Compound, Symmetry, Functional, Energetic preference for ferromagnetism over the lowest-lying alternative ordering [meV per magnetic atom]
Mg3Cr4(PO4)6, P-1, ML-r²SCAN+U, -3
Ti2IrCo2Sb3, #8, ML-r2SCAN, -5
Co2Ti11In3S2, #139, ML-r2SCAN, -3
Ti11OsO24, #160, ML-r²SCAN+U, -2